Estimated by a model fitted to DFT

With ML-predicted r2SCAN, we obtain for interstitially diffusing Ge carrying total charge +4 in rhombohedral LaAlO3 a migration barrier of 1.78 eV.
Calculations on the nearest-neighbour configuration of substitutional Mg on the Hf site and P substituting for Si in HfSiO4 (I41/amd) with surrogate HSE06 yield a stabilization energy of the pair in Mg_Hf(0) + P_Si(+1) → Mg_Hf–P_Si(+1) of 0.35 eV.